Calculated results with some random noise added

formula  symmetry  case  method  result
4H-silicon carbide  -  C–Mg defect pair ($\mathrm{C_{Si}}$–$\mathrm{Mg_{Si}}$)  approximate HSE  ε(+1/0) − E$_v$ 0.35 eV
alpha-alumina  R-3c  Y–O defect pair ($\mathrm{Y_{Al}}$–$\mathrm{O_{i}}$)  approximate HSE  ε(+1/0) − E$_v$ 1.3 eV
monoclinic HfO2  P21/c  Al on Hf's site next to Sn on Hf's site  approximate HSE  ε(−1/−3) − E$_v$ 4.92 eV